| crystal | space group | theory | remark | result |
|---|---|---|---|---|
| non-crystalline GaSnTe (atomic ratio Ga:Sn:Te = 24:5:71) | - | ML-r²SCAN with HSE06's shift | a learned potential made the glass; this method failed a lab check | estimated optical band gap (Tauc) 0.6 eV |
| In0.1875Ga0.8125As0.1875Sb0.8125/AlAs heterostructure (substrate: InP(001)) | - | ML-HSE06+SOC | this method failed a lab check | valence band offset E_v(In0.1875Ga0.8125As0.1875Sb0.8125) − E_v(AlAs) 1.2 eV |
| ZrRh3/GaP (001) interface | - | ML-DFT (r2SCAN) | - | interfacial energy γ -0.2 J/m2 |
| Cs2Pd2Ir (10-17) | R-3m | ML-RPBE | - | energy of hydrogen adsorption with the revised Perdew–Burke–Ernzerhof (RPBE) functional -0.2 eV |
| In0.8125Al0.1875As0.1875P0.8125/InxGa1−xP (x = 0.9375) heterostructure (substrate: InP(001)) | - | ML-HSE06+SOC | this method failed a lab check | valence band offset E_v(In0.8125Al0.1875As0.1875P0.8125) − E_v(In0.9375Ga0.0625P) 0.0 eV |
| non-crystalline Al16.5Sc13.6Hf12.3O33.4N24.2 | - | ML-DFT (r2SCAN) | a learned potential made the glass | zero-frequency dielectric constant 18 |
| Pt7Rh | Fm-3m | ML-DFT (r2SCAN) | - | electron-phonon resistivity at 300 K 12 uOhm cm |
| I4/mmm ZrAl3(101) on P21/m PbTi3O7(001), fit 2 | - | ML-r²SCAN+rVV10 with HSE06 band edges | this method failed a lab check | φ_Bn 0.6 eV |